Machine-learning estimates, not calculations

Formula, Space group, Case, Method, "Binding energy of the complex (neutral defects, positive if bound) [eV]"
monoclinic HfO2, "P21/c, monoclinic", complex of phosphorus on the oxygen site and an interstitial lithium atom, ML-estimated hybrid DFT (HSE06), 3.61